At the ML-DFT-r2SCAN level, F and S on each other's sites in LaSF (space group P4/nmm) (charge: 0) shows a formation energy of a close antisite pair of 2.09 eV.
At the ML-DFT-r2SCAN level, paired La-on-In and In-on-La antisites in In₅La₃O₁₂ (space group Pm, no. 6) (charge: 0) shows a formation energy of a close antisite pair of 0.75 eV.
At the ML-DFT-r2SCAN level, paired Sr-on-Mo and Mo-on-Sr antisites in MoSr₂O₅ (space group Pnma, no. 62) (charge: 0) shows a formation energy of a close antisite pair of 5.24 eV.
According to ML-DFT-r2SCAN, paired Ga-on-Tl and Tl-on-Ga antisites in GaTlP₂ (space group P1, no. 1) (charge: 0) has a formation energy of a close antisite pair of -0.01 eV.
According to ML-DFT-r2SCAN, Zr and Mg on each other's sites in MgZr3N (space group Cmcm) (charge: 0) has a formation energy of a close antisite pair of 1.40 eV.
At the ML-DFT-r2SCAN level, Mg and Ba on each other's sites in Ba3Mg6Te9S (space group P-1) (charge: 0) shows a formation energy of a close antisite pair of 1.24 eV.
At the ML-DFT-r2SCAN level, Bi and Ta on each other's sites in BiTaO4 (space group P2/c) (charge: 0) shows a formation energy of a close antisite pair of 2.09 eV.
According to ML-r²SCAN+rVV10, paired Po-on-B and B-on-Po antisites in B₁₆PoSe₁₅ (space group Cm, no. 8) (charge: 0) has a formation energy of a close antisite pair of 4.86 eV.
At the ML-r²SCAN+rVV10 level, paired Cu-on-Hg and Hg-on-Cu antisites in BiHgCu₂Te₃S (space group Cm, no. 8) (charge: 0) shows a formation energy of a close antisite pair of 0.08 eV.
According to ML-DFT-r2SCAN, paired Mn-on-Pd and Pd-on-Mn antisites in VPdMn₃ (space group Pm3̄m, no. 221) (charge: 0) has a formation energy of a close antisite pair of 0.43 eV.
At the ML-r²SCAN+rVV10 level, paired S-on-Cu and Cu-on-S antisites in GaCuS₂ (space group I4̄2d, no. 122) (charge: 0) shows a formation energy of a close antisite pair of 3.84 eV.
According to ML-DFT-r2SCAN, paired Zn-on-Mg and Mg-on-Zn antisites in Zn₅Mg₂ (space group Ibam, no. 72) (charge: 0) has a formation energy of a close antisite pair of 0.51 eV.
According to ML-DFT-r2SCAN, paired Zn-on-Al and Al-on-Zn antisites in Al₂Zn (space group I4/mcm, no. 140) (charge: 0) has a formation energy of a close antisite pair of 0.27 eV.
At the ML-DFT-r2SCAN level, Zn and Hf on each other's sites in ZnHfN2 (space group P3m1) (charge: 0) shows a formation energy of a close antisite pair of 1.70 eV.
According to ML-DFT-r2SCAN, paired P-on-Sn and Sn-on-P antisites in SnBaPF (space group P422, no. 89) (charge: 0) has a formation energy of a close antisite pair of 1.75 eV.
According to ML-DFT-r2SCAN, paired Mn-on-Co and Co-on-Mn antisites in Co₁₆Mn₆As₇ (space group C2, no. 5) (charge: 0) has a formation energy of a close antisite pair of 0.31 eV.